# Machine-learning estimates for materials that may not exist (not first-principles results)

Compound	Method	Remark	Energy of formation ΔE_f [eV/atom]
amorphous Ge₀.₇₇Nb₀.₂₃O₀.₈₄₆N₀.₈₄₆	ML-r2SCAN+rVV10	a learned potential made the glass	-1.2